1L Bi₂Te₃ supported on HfSiS by ML-r2SCAN+rVV10 with HSE06 band edges (remark: this method failed a lab check) => n-type Schottky barrier -0.3 eV
Sc₃Si₅ deposited on In₂AsP(110) by ML-DFT-r2SCAN => interface energy per unit area 0.1 J/m2